## β-In0.5Ga1.5O3/β-In0.25Ga1.75O3 interface on a (−201) β-Al0.75Ga1.25O3 substrate
an ML model of a dielectric-dependent hybrid + SOC results
remark: this method failed a lab check
VBO (first layer relative to the second layer): 0.20 eV

## Hf5Sc6W4N10 (hafnium scandium tungsten nitride) in P4/mmm
ML-r2SCAN results
ρ(300 K): 21.8 μΩ-cm

## Pt3Sn(111)/SrF2(111) interface
ML-r2SCAN+rVV10 results
remark: this method failed a lab check
interface separation energy: 0.49 J/m^2

## a-LaAsSbTe (atomic ratio La:As:Sb:Te = 25:8:22:45)
an ML model of a learned potential results
mass density: 5.73 g/cm3

## crystalline Zr3WN4/HfSiO4
ML-r2SCAN results
remark: a learned potential made the glass
W_sep (unrelaxed): 0.92 J/m^2

## HfSiS/1L-BiOCl contact
ML-r2SCAN+rVV10 with HSE06 band edges results
remark: this method failed a lab check
barrier height ΦBn: 0.08 eV

## CsAuCl3(001) (I4/mmm)/NaMgF3(010) (Pnma) interface
ML-r2SCAN+rVV10 results
remark: this method failed a lab check
work of separation per unit area: 0.32 J/m^2

## β-Al1.25Ga0.75O3/β-Al1.5In0.5O3 interface on a (001) β-Al1.25In0.5Ga0.25O3 substrate
an ML model of a dielectric-dependent hybrid + SOC results
remark: this method failed a lab check
VBO (first layer relative to the second layer): 0.09 eV